crystal, space group, case, method, remark, result
(100)-oriented AgNb2Se4 surface, Fd-3m, -, ML-r2SCAN, -, E_ad of H using r²SCAN 0.16 eV
La5MgGa2, R-3m, -, ML-r2SCAN, -, plasma energy 2.41 eV
SrCa2OsH8, Pm-3m, -, ML-r2SCAN, -, predicted energy band gap 2.44 eV
a-ZrBaOx (Zr:Ba = 73:27), -, -, ML-r2SCAN, a learned potential made the glass, static dielectric constant ε_0 19.7
Tl2Al2Ga2Te9, P-4, -, ML-HSE06, -, predicted energy band gap 1.20 eV
Mn5Si, Amm2, (010) surface, ML-r2SCAN, -, WF 4.25 eV
(100)-oriented Ti4C2H surface, Fd-3m, -, ML-r2SCAN, -, surface energy γ 1.93 J m⁻²
trigonal BaMg2Sb2(10-11)/tetragonal AlInP2(112) [zincblende (110)], -, -, ML-r2SCAN+rVV10, this method failed a lab check, interface separation energy 0.56 J m⁻²